# Neural-network predictions for real and hypothetical materials (not calculations)

When tetragonal Cu11Zn10Al (space group I-42m) is calculated with ML-r2SCAN, the estimated band gap is 0.00 eV.
When the (101) surface of Ni2Pd (space group C2/m) is calculated with ML-r2SCAN+rVV10, the WF is 4.88 eV.
We ran ML-r2SCAN+rVV10 with HSE06 band edges on Sn(100) on LiGaO2(100) (β-NaFeO2 structure) and found that its electron injection barrier is 1.62 eV.
When monoclinic Pa2Cd2O7 (space group P2) is calculated with ML-r2SCAN (remark: without LO-TO splitting), the highest phonon wavenumber at q = 0 (without LO–TO splitting) is 719 1/cm.
We ran ML-r2SCAN+rVV10 with HSE06 band edges on WSe2(0001) [P6_3/mmc] covered by GaN(0001)A [P6_3mc] and found that its band offset VBM(film) − VBM(substrate) is -1.81 eV.
When La(001) bonded to K-terminated KMgF3(001) (cubic perovskite type) is calculated with ML-r2SCAN+rVV10 with HSE06 band edges, the electron injection barrier is 2.29 eV.
We ran ML-r2SCAN on an orthorhombic Au4SnMgBaS5(311) slab (space group P222) and found that its E_vac − E_VBM is 5.53 eV.
We ran ML-r2SCAN+rVV10 with HSE06 band edges on MoO3(100) [Pnma] covered by LaInO3(100) [Pnma] and found that its band offset VBM(film) − VBM(substrate) is 2.04 eV.
When a-La2O3-SiO2 (49.3 mol% La2O3, balance SiO2) is calculated with ML-r2SCAN+rVV10 (remark: a learned potential made the glass), the mass per unit volume is 5.28 g/cc.
We ran ML-RPBE on an orthorhombic Fe10V2Lu(100) slab (space group Immm) and found that its DFT (RPBE) adsorption energy for O* is -1.87 eV.
When AgMg(110) bonded to VN(001) (rock salt type) is calculated with ML-r2SCAN+rVV10 (remark: this method failed a lab check), the W_sep is 1.37 J/m^2.
When the Si(001)/ZrNi2Ga interface, with interfacial Mo is calculated with ML-r2SCAN with HSE06 band edges (remark: this method failed a lab check), the electron injection barrier is 0.37 eV.
When rhombohedral CoNa6Cl8 (space group R-3m) is calculated with ML-r2SCAN+U+rVV10, the hole effective mass m_h* is 5.3 m_e.
When amorphous Zn69Cr31 oxide is calculated with ML-r2SCAN+rVV10 (remark: a learned potential made the glass), the mass per unit volume is 5.26 g/cc.
When the (14-50) surface of Re4N3 (space group R-3) is calculated with ML-r2SCAN, the WF is 5.02 eV.
We ran ML-r2SCAN with HSE06 band edges on the AlGaN2(0001)/ZrNi3 interface (remark: this method failed a lab check) and found that its electron injection barrier is 1.80 eV.
When the (11-26) surface of AlSi3N5 (space group R3m) (from the bulk band edges) is calculated with ML-r2SCAN, the E_vac − E_VBM is 5.80 eV.
We ran ML-r2SCAN+rVV10 on Cu(111) [Fm-3m] with an In(001) [I4/mmm] overlayer, coincidence cell 2 (remark: this method failed a lab check) and found that its W_sep is 2.07 J/m^2.
We ran ML-r2SCAN+U and HSE06 on tetragonal PbV8Ca10O29 (space group P4mm) and found that its ε(0) is 51.0.
When a rock-salt gadolinium monophosphide(100) slab is calculated with ML-RPBE, the DFT (RPBE) adsorption energy for H* is 0.56 eV.
When amorphous Ge50In16Te28Se6 is calculated with ML-r2SCAN+rVV10 (remark: a learned potential made the glass), the elastic modulus (E) is 43.1 GPa.
We ran ML-r2SCANh on rhombohedral GaSmO3 (space group R-3c) and found that its ε(0) is 29.0.
We ran an ML model of a dielectric-dependent hybrid + spin-orbit coupling on Sr0.5Pb0.5TiO3/CaGeO3 on LaAlO3(001) (remark: this method failed a lab check) and found that its band offset CBM(second layer) − CBM(first layer) is 0.17 eV.
When Fm-3m CoSi2(110) on Pnma CaZrO3(010) is calculated with ML-r2SCAN+rVV10 with HSE06 band edges (remark: this method failed a lab check), the electron injection barrier is 2.00 eV.
When a substitutional arsenic impurity at the selenium site in cubic IrSbSe (space group P2_13) (in the growth regime where the defect forms most readily) is calculated with ML-r2SCAN with HSE06 band edges (remark: further charges may be stable), the formation energy with the Fermi level at midgap is 0.35 eV.
We ran an ML model of a dielectric-dependent hybrid + spin-orbit coupling on a Ba0.5Pb0.5Hf0.75Ti0.25O3/PbHfO3 heterostructure, pseudomorphic on Ba0.5Pb0.5Hf0.25Sn0.75O3(001) (remark: this method failed a lab check) and found that its band offset VBM(first layer) − VBM(second layer) is -0.33 eV.
When Pt(100) [Fm-3m] on a HfZrO4(001) [P-1] [baddeleyite (001)] substrate is calculated with ML-r2SCAN+rVV10 with HSE06 band edges (remark: this method failed a lab check), the electron injection barrier is 2.16 eV.
We ran an ML model of the study of adsorption in HSE06+D4 (starting from r2SCAN's structures) on the (103) surface of V5Zn (space group C2/m) and found that its ΔE_ads(OH) at the HSE06-D4 level is -2.29 eV.
When the (110) surface of HgIn15O24 (space group P2/c) is calculated with ML-r2SCAN, the surface formation energy is 1.09 J/m^2.
We ran an ML model of a dielectric-dependent hybrid + spin-orbit coupling on a β-AlGaO3/β-Al0.25In0.25Ga1.5O3 heterostructure, pseudomorphic on β-Ga2O3(010) (remark: this method failed a lab check) and found that its band offset VBM(first layer) − VBM(second layer) is -0.02 eV.
We ran ML-HSE06 on a learned potential's paths on vacancy-mediated calcium self-diffusion in monoclinic CrCaS4 (space group P2_1/c) (ion charge: 2, path: the easiest) and found that its diffusion barrier is 0.98 eV.
We ran ML-r2SCAN+rVV10 with HSE06 band edges on Ti2AlC(0001) [P6_3/mmc] on a SrZrO3(001) [Pnma] substrate (remark: this method failed a lab check) and found that its electron injection barrier is 0.48 eV.